{"compound": "Nb5Pb2Te2", "space_group": "Cmmm", "system": "(100) surface", "method": "ML-r2SCAN+rVV10", "vacuum work function [eV]": 4.30}
{"compound": "InPdF6", "space_group": "#173", "method": "ML-r2SCAN meta-GGA", "estimated electronic band gap [eV]": 0.91}